Compound; Symmetry; System; Theory; Adsorption energy of OH calculated with the RPBE functional [eV]
tetragonal FeMnV6; I4/mmm; (211)-oriented surface; ML-RPBE; -1.67